Machine-learning estimates, not calculations

Crystal; Symmetry; System; Functional; Remark; Result
4H-silicon carbide; -; Sr substitutional on Si neighboring a vanadium substitutional on Si; ML-HSE06; -; binding energy of the complex ((Sr_Si-vanadium_Si)²⁻ formed from Sr_Si²⁻ + vanadium_Si⁰, isolated defects minus complex) 0.49 eV
periclase (MgO); -; Lu on Mg's site next to N on O's site; ML-HSE06; -; binding energy (positive if they attract) (Lu_Mg(+1) + N_O(-1) → Lu_Mg–N_O(0)) 0.83 eV
α-Al2O3; -; nearest-neighbor pair of P replacing an Al atom and Ga substituting for Al; ML-HSE06; -; energy released by the reaction Ga_Al(0) + P_Al(-4) → Ga_Al–P_Al(-4) 0.36 eV
cubic Y2O3; Ia-3; 1NN complex of substitutional Na on the Y site with substitutional N on the O site; ML-predicted HSE06; -; binding energy of the complex formed via N_O(+2) + Na_Y(-2) → N_O–Na_Y(0) 1.9 eV
rhombohedral LaAlO3; R-3c; complex of a C atom occupying a La site and a Cd atom occupying a La site; ML-HSE06; shallow levels aren't counted; transition level for -5/-6 relative to the VBM 5.12 eV
rutile SnO2; P42/mnm; Se on O's site next to Ti on Sn's site; ML-HSE06; -; binding energy, neutral complex from neutral partners 0.2 eV
HfO2; Pca21; Se at an O site beside N at an O site; surrogate HSE06; shallow levels aren't counted; position of the +1/-1 level above the VBM 2.58 eV
zinc-blende ZnS; F-43m; Se on S's site next to a vacancy of Zn; estimated HSE06; -; fixed-charge binding energy (q = -1) 0.81 eV
β-Ga2O3; -; C_O-O_i pair; ML-HSE06; shallow levels aren't counted; ε(0/-2) referenced to the valence band edge 3.79 eV
monoclinic ZrO2; P21/c; first-neighbour pair formed by a single Fe interstitial and Hf substituting for Zr; estimated HSE06; shallow levels aren't counted; transition level above valence band (-1/-2) 5.09 eV
C; Fd-3m; Mg_C-Mn_i pair; estimated HSE06; -; binding energy of the -1 complex 4.02 eV
orthorhombic Si2N2O; -; interstitial S atom carrying total charge +1; ML-r2SCAN; -; rate-limiting migration barrier 0.7 eV
rutile TiO2; -; In at a site normally held by Ti next to the Y-on-Ti substitution; ML-predicted HSE06; -; binding energy for In_Ti(0) + Y_Ti(+1) → In_Ti–Y_Ti(+1) 0.4 eV
wurtzite ZnO; P63mc; substitutional C on the O site and the Cd-on-Zn substitution on neighbouring sites; estimated HSE06; shallow levels aren't counted; energy of the +4/+3 transition above the valence band top 0.5 eV
rutile GeO2; -; C_Ge substitutional defect directly beside the As_Ge substitutional defect; ML-HSE06; -; binding energy when E_F lies at the conduction band's bottom 0.94 eV
alpha-GaN; -; O on N's site next to interstitial Fe; ML-estimated HSE06; -; neutral binding energy 0.14 eV
CuAu-I ordered InGaAs2; P-4m2; substitutional Hf on the In site paired with Re at a site normally held by In at nearest-neighbour distance, an ordered alloy; surrogate HSE06; -; binding energy (positive if they attract) (Hf_In(+1) + Re_In(0) → Hf_In–Re_In(+1)) 0.11 eV
zinc-blende ZnTe; -; complex of Ge at a Zn site and a Li_Zn substitution; ML-HSE06; -; binding energy (positive if they attract) (Ge_Zn(0) + Li_Zn(-1) → Ge_Zn–Li_Zn(-1)) 0.11 eV
wurtzite AlN; P63mc; As_N-Ni_i complex; ML-estimated HSE06; shallow levels aren't counted; ε(+2/+1) referenced to the valence band edge 1.42 eV
molybdenite (MoS2); P63/mmc; Nb on the Mo sublattice immediately neighbouring the Ga_Mo substitutional defect; ML-predicted HSE06; -; complex binding energy with E_F at the conduction band's bottom -1.23 eV
bixbyite In2O3; -; complex of interstitial C and substitutional Mo on the In site at nearest-neighbour separation; ML-estimated HSE06; -; binding energy (positive if they attract) (Mo_In(+1) + C_i(+2) → Mo_In–C_i(+3)) 0.08 eV
alpha-quartz SiO2; P3221; Cd on the Si site paired with substitutional Sn on the Si sublattice; ML-predicted HSE06; -; binding energy (positive if they attract) (Fermi level at the conduction band's bottom) -1.59 eV
hafnon (HfSiO4); -; H at an interstitial site directly beside the Mn-on-Hf substitution; estimated HSE06; shallow levels aren't counted; ε(0/-1) above the valence band maximum 3.22 eV
zinc-blende InP; -; Ga substituting for P as a nearest neighbour of Se on the P sublattice; ML-predicted HSE06; -; reaction energy gain for Ga_P(-2) + Se_P(+1) → Ga_P–Se_P(-1) 0.53 eV